Surrogate-model predictions

{"compound": "cubic TmAu(110) deposited on 1T-PtTe2(0001)", "method": "ML-estimated r2SCAN+rVV10", "work per unit area to separate the interface into two free surfaces [J m⁻²]": 1.7}
{"compound": "hcp Lu(0001) deposited on tetragonal CoSn2(110)", "method": "ML-estimated r2SCAN+rVV10", "work per unit area to separate the interface into two free surfaces [J m⁻²]": 2.9}
{"compound": "antifluorite Rh2P(100) deposited on cubic MgPd(100)", "method": "ML-estimated r2SCAN+rVV10", "work per unit area to separate the interface into two free surfaces [J m⁻²]": 3.3}
{"compound": "tetragonal MnGa(001) deposited on hexagonal Zr(10-10)", "method": "ML-estimated r2SCAN+rVV10", "work per unit area to separate the interface into two free surfaces [J m⁻²]": 3.8}
{"compound": "hexagonal InN(11-20) deposited on ilmenite-type CaSnO3(01-12)", "method": "ML-estimated r2SCAN+rVV10", "work per unit area to separate the interface into two free surfaces [J m⁻²]": 2.4}
{"compound": "hexagonal Be(10-11) deposited on MAX-phase Ti2GaN(10-10)", "method": "ML-estimated r2SCAN+rVV10", "work per unit area to separate the interface into two free surfaces [J m⁻²]": 1.9}
{"compound": "P63/m Si3N4(10-10) on R-3m KPrS2(0001)", "method": "ML-estimated r2SCAN+rVV10", "work per unit area to separate the interface into two free surfaces [J m⁻²]": 1}
{"compound": "tetragonal TiAl(110) deposited on fcc Pd(100)", "method": "ML-estimated r2SCAN+rVV10", "work per unit area to separate the interface into two free surfaces [J m⁻²]": 5.6}
{"compound": "monoclinic Ir4Si5(001) deposited on orthorhombic SiSe2(010)", "method": "ML-estimated r2SCAN+rVV10", "remark": "this method failed a lab check: work of separation", "work per unit area to separate the interface into two free surfaces [J m⁻²]": 0.5}
{"compound": "hexagonal WC(10-11) deposited on CrB-type NiB(010)", "method": "ML-estimated r2SCAN+rVV10", "work per unit area to separate the interface into two free surfaces [J m⁻²]": 3.7}
{"compound": "cuprite Cu2O(111) deposited on cubic KCl(100)", "method": "ML-estimated r2SCAN+rVV10", "work per unit area to separate the interface into two free surfaces [J m⁻²]": 0.6}
{"compound": "HfO2(001) (baddeleyite structure) with a Ti(0001) overlayer", "method": "ML-estimated r2SCAN+rVV10", "remark": "this method failed a lab check: a work of adhesion's change between two substrates", "reversible work per unit area to separate the interface into two free surfaces [J m⁻²]": 3}
{"compound": "CsCl-type SmRh(110) deposited on orthorhombic Ca2SnO4(101)", "method": "ML-estimated r2SCAN+rVV10", "remark": "this method failed a lab check: work of separation", "work per unit area to separate the interface into two free surfaces [J m⁻²]": 1.9}
{"compound": "cubic V3Si(110) deposited on fluorite-type NiSi2(110)", "method": "ML-estimated r2SCAN+rVV10", "work per unit area to separate the interface into two free surfaces [J m⁻²]": 4.4}
{"compound": "CuZn(110) on V2C(111) (ζ-Fe2N structure)", "method": "ML-estimated r2SCAN+rVV10", "remark": "this method has passed no lab check, and failed one on pairs that react", "reversible work per unit area to separate the interface into two free surfaces [J m⁻²]": 3.1}
{"compound": "cubic AcH2(111) deposited on D03 Fe3Si(111)", "method": "ML-estimated r2SCAN+rVV10", "work per unit area to separate the interface into two free surfaces [J m⁻²]": 2.7}
{"compound": "cubic CaS(100) deposited on hexagonal ZnO(10-10)", "method": "ML-estimated r2SCAN+rVV10", "work per unit area to separate the interface into two free surfaces [J m⁻²]": 0.9}
{"compound": "tetragonal CuAu(001) deposited on face-centered cubic Ni(110)", "method": "ML-estimated r2SCAN+rVV10", "work per unit area to separate the interface into two free surfaces [J m⁻²]": 3.9}
{"compound": "LaScO3(010) (orthorhombic perovskite type) with a Cd(0001) overlayer", "method": "ML-estimated r2SCAN+rVV10", "remark": "this method failed a lab check: a work of adhesion's change between two substrates", "reversible work per unit area to separate the interface into two free surfaces [J m⁻²]": 1.1}
{"compound": "cubic Ir(100) deposited on cubic SnF3(100)", "method": "ML-estimated r2SCAN+rVV10", "remark": "this method failed a lab check: work of separation", "work per unit area to separate the interface into two free surfaces [J m⁻²]": 0.7}
{"compound": "tetragonal Zr3Si(110) deposited on fcc Rh(110)", "method": "ML-estimated r2SCAN+rVV10", "work per unit area to separate the interface into two free surfaces [J m⁻²]": 5.7}
{"compound": "orthorhombic SrCO3(101) deposited on rock-salt KF(100)", "method": "ML-estimated r2SCAN+rVV10", "work per unit area to separate the interface into two free surfaces [J m⁻²]": 0.5}
{"compound": "Pm-3m Po(100) on Fm-3m PaN(100)", "method": "ML-estimated r2SCAN+rVV10", "work per unit area to separate the interface into two free surfaces [J m⁻²]": 1.6}
{"compound": "TaN(10-10) (P-6m2) deposited on cubic Li2Te(110)", "method": "ML-estimated r2SCAN+rVV10", "remark": "this method failed a lab check: work of separation", "work per unit area to separate the interface into two free surfaces [J m⁻²]": 0.5}